Task: estimate the ML-r²SCAN result for W3O (P6322).
Answer: reflectance at the dip 47.8 %

Task: estimate the ML-r²SCAN result for Ba2Sc30Cr10C33 (P-62m).
Answer: reflectance at the dip 36.8 %

Task: estimate the ML-r²SCAN result for Mg2Co4CuAu (I4/mmm).
Answer: reflectance at the dip 50.8 %

Q: What does ML-r²SCAN give for LiY3Sc3Se2 (R3)?
A: The reflectance at the dip is 39.1 %.

Q: What does ML-r²SCAN give for TiZnRuSi (I4/m)?
A: The reflectance at the dip is 46.9 %.

Q: What does ML-r²SCAN give for CuSbPd2Se4 (I4/mmm)?
A: The reflectance at the dip is 46.8 %.

Task: estimate the ML-r²SCAN result for LaAl2Mn5 (Pbam).
Answer: reflectance at the dip 48.1 %

Q: What does ML-r²SCAN give for SrTaIr (Pnma)?
A: The reflectance at the dip is 37.3 %.

Task: estimate the ML-r²SCAN result for Y6Cu5Ge (Cmmm).
Answer: reflectance at the dip 35.9 %

Q: What does ML-r²SCAN give for BaAg4Bi (F-43m)?
A: The reflectance at the dip is 49.5 %.

Q: What does ML-r²SCAN give for HfMnZn2 (I4/mmm)?
A: The reflectance at the dip is 47.0 %.

Q: What does ML-r²SCAN give for BaRh3 (P63/mmc)?
A: The reflectance at the dip is 53.5 %.

Task: estimate the ML-r²SCAN result for Au5RuIr4 (Immm).
Answer: reflectance at the dip 64.6 %

Q: What does ML-r²SCAN give for Y2Rh5Ga4 (Fmmm)?
A: The reflectance at the dip is 45.8 %.

Q: What does ML-r²SCAN give for Ca3Ga2Sn4 (C2/m)?
A: The reflectance at the dip is 51.9 %.

Task: estimate the ML-r2SCAN+rVV10 result for La8GeS7 (Fm-3m).
Answer: reflectance at the dip 18.5 %

Q: What does ML-r²SCAN give for Y6MoBi2 (P-62m)?
A: The reflectance at the dip is 39.6 %.

Q: What does ML-r²SCAN give for Sr2Pd4AuAs3 (P-4m2)?
A: The reflectance at the dip is 37.7 %.

Task: estimate the ML-r²SCAN result for Hf3V2Al6 (Pmmn).
Answer: reflectance at the dip 49.5 %

Q: What does ML-r²SCAN give for Ba2Au7Sn (P-4m2)?
A: The reflectance at the dip is 42.8 %.

Q: What does ML-r²SCAN give for CaHf2N3 (Pnma)?
A: The reflectance at the dip is 8.2 %.

Task: estimate the ML-r²SCAN result for Tb11In6Ge4 (I4/mmm).
Answer: reflectance at the dip 43.5 %

Task: estimate the ML-r²SCAN result for CaGa4Zn (P6/mmm).
Answer: reflectance at the dip 71.6 %

Task: estimate the ML-r²SCAN result for TiPd6Ni (P4/mmm).
Answer: reflectance at the dip 62.3 %